Learned estimates of DFT results for real and hypothetical materials

[ML-r²SCAN+rVV10 with HSE06 band edges] Fm-3m LiCl(100) on Cmc21 ZrGeTe4(010): conduction band discontinuity ΔEc (positive if higher in the film) = 4.2 eV